# Machine-learning estimates (not first-principles results)

[ML-r²SCAN] BaCa2MgAg4 (01-12) (R-3m): γ_surf = 0.6 J/m2
[ML-r2SCAN+rVV10] Tl2Se3 (110) (Cmc21): γ_surf = 0.3 J/m2